{"formula": "P-62m Pt2Ge(10-11) on I4/mcm W2B(211)", "xc": "ML-r2SCAN+rVV10", "remark": "this method failed a lab check", "work of separation [J/m^2]": 4.23}